Rough figures, taken from calculations and perturbed at random

{"formula": "ferroelectric orthorhombic HfO2", "case": "fluorine replacing oxygen complexed with titanium replacing hafnium (FO–TiHf)", "xc": "approximate hybrid DFT (HSE06)", "pairing energy for (F_O-Ti_Hf)^0 formed from F_O^+1 + Ti_Hf^-1 (positive if bound) [eV]": 0.88}
{"formula": "AlN", "case": "beryllium replacing aluminum complexed with zirconium replacing aluminum (BeAl–ZrAl)", "xc": "approximate hybrid DFT (HSE06)", "pairing energy for Fermi level at the valence band maximum (positive if bound) [eV]": 0}
{"formula": "4H-SiC", "sg": "P63mc, hexagonal", "case": "carbon-on-silicon antisite complexed with a silicon vacancy (CSi–VSi)", "xc": "approximate hybrid DFT (HSE06)", "remark": "C_Si–v_Si can rearrange into a lower defect; v_Si can rearrange into a lower defect", "pairing energy for (C_Si-V_Si)^-3 formed from C_Si^0 + V_Si^-3 (positive if bound) [eV]": 0.1}
{"formula": "Si", "case": "substitutional aluminum impurity complexed with a native silicon interstitial (Al_Si–Si_i)", "xc": "approximate hybrid DFT (HSE06)", "remark": "Al_Si–Si_i(+2) has rearranged away from the named sites", "pairing energy for Fermi level at the valence band maximum (positive if bound) [eV]": 2.17}
{"formula": "monoclinic ZrO2", "sg": "P21/c, monoclinic", "case": "boron hopping between interstitial positions, q=+3", "xc": "approximate hybrid DFT (HSE06)", "migration energy along [0 0 1] [eV]": 0.45}